Estimated by a model fitted to DFT

ML-r²SCAN+rVV10 run on SrPd2 (100)/Pt (110) finished: work of separation = 3.5 J/m²
ML-r²SCAN+rVV10 run on monoclinic Al2O3 (100)/InGaO3 (11-20) finished: work of separation = 1.2 J/m²
ML-r²SCAN+rVV10 run on PtAl (110)/LiPb (11-20) finished: work of separation = 2.1 J/m²
ML-r²SCAN+rVV10 run on BaBiO3 (10-1)/t-ZrO2 (100) finished: work of separation = 1.9 J/m²
ML-r²SCAN+rVV10 run on Al(001) on HfO2(210) (polar orthorhombic hafnia structure) (remark: this method failed a lab check: a work of adhesion's change between two substrates) finished: work of separation = 1.3 J/m²
ML-r²SCAN+rVV10 run on I4/mmm VNi3(112) on Fm-3m Au(111) finished: work of separation = 3.4 J/m²
ML-r²SCAN+rVV10 run on MoSi2 (001)/Cs2P3 (001) (remark: this method failed a lab check: work of separation) finished: work of separation = 0.4 J/m²
ML-r²SCAN+rVV10 run on SrPd2 (110)/Ge (110) (remark: this method failed a lab check: work of separation) finished: work of separation = 2.5 J/m²
ML-r²SCAN+rVV10 run on ScPt3 (100)/TbN (100) (remark: this method failed a lab check: work of separation) finished: work of separation = 2.4 J/m²
ML-r²SCAN+rVV10 run on Cu2SiSe3 (010)/Ca3WO6 (010) finished: work of separation = 1.5 J/m²
ML-r²SCAN+rVV10 run on K (100)/PtSn (10-10) finished: work of separation = 1.2 J/m²
ML-r²SCAN+rVV10 run on β-Co (111)/SnF3 (100) (remark: this method failed a lab check: work of separation) finished: work of separation = 0.5 J/m²
ML-r²SCAN+rVV10 run on film of Ir (001) on YF3 (001) (remark: this method failed a lab check: a work of adhesion's change between two substrates) finished: work of separation = 0.9 J/m²
ML-r²SCAN+rVV10 run on TiC (100)/NbRu (110) finished: work of separation = 3.7 J/m²
ML-r²SCAN+rVV10 run on Fm-3m MnO(100) on I4/mmm Pr2O2Te(103) finished: work of separation = 0.9 J/m²
ML-r²SCAN+rVV10 run on β-Co (111)/Cu3Au (100) finished: work of separation = 3.6 J/m²
ML-r²SCAN+rVV10 run on B13C2 (01-15)/cubic ZnS (110) (remark: this method failed a lab check: work of separation) finished: work of separation = 1.5 J/m²
ML-r²SCAN+rVV10 run on Fm-3m Xe(110) on Pm-3m BaSnO3(110) finished: work of separation = 0.2 J/m²
ML-r²SCAN+rVV10 run on R-3c Ni3C(11-23) on Pm-3m YbHg(111) finished: work of separation = 2.7 J/m²
ML-r²SCAN+rVV10 run on P2/c GdTaO4(001) on Pm-3m Sr3BiN(100) finished: work of separation = 1.4 J/m²
ML-r²SCAN+rVV10 run on TaNi3 (010)/BiSe2 (10-1) (remark: this method failed a lab check: work of separation) finished: work of separation = 3.3 J/m²
ML-r²SCAN+rVV10 run on Cmc21 Ca3Ti2O7(100) on P21/c Ca3WO6(010) finished: work of separation = 1.1 J/m²
ML-r²SCAN+rVV10 run on β-Co (110)/ZrCoBi (100) (remark: this method failed a lab check: work of separation) finished: work of separation = 2.9 J/m²
ML-r²SCAN+rVV10 run on Ti5Si3 (10-10)/ZrB2 (10-11) finished: work of separation = 4.1 J/m²
ML-r²SCAN+rVV10 run on Pmmn Cu3Sn(001) on I4/mcm KInTe2(110) (remark: this method failed a lab check: work of separation) finished: work of separation = 0.8 J/m²
ML-r²SCAN+rVV10 run on Ta6S (100)/Ti2C (110) finished: work of separation = 3.8 J/m²
ML-r²SCAN+rVV10 run on P42/mnm CrO2(101) on R-3m CaCN2(01-12) (remark: this method failed a lab check: work of separation) finished: work of separation = 1.1 J/m²
ML-r²SCAN+rVV10 run on cubic CuI (110)/zinc-blende BN (110) finished: work of separation = 0.3 J/m²
ML-r²SCAN+rVV10 run on NbSb2 (001)/LiCl (100) (remark: this method failed a lab check: work of separation) finished: work of separation = 0.7 J/m²
ML-r²SCAN+rVV10 run on film of Pd (001) on MoO2 (010) (remark: this method has passed no lab check, and failed one on pairs that react) finished: work of separation = 1.6 J/m²
ML-r²SCAN+rVV10 run on YbPd (110)/Ta4N5 (001) finished: work of separation = 2 J/m²
ML-r²SCAN+rVV10 run on CaCl2 (100)/ZnIn2Te4 (100) finished: work of separation = 0.3 J/m²